Estimated by a model fitted to DFT

{"compound": "P6222 NbGe2(10-10) on Pm-3m BaNbO3(100)", "method": "ML-r2SCAN+rVV10", "work of separation W_sep [J m⁻²]": 2.1}
{"compound": "Pm-3m Mg3NF3(100) on I-42d CdSnAs2(100)", "method": "ML-r2SCAN+rVV10", "work of separation W_sep [J m⁻²]": 0.47}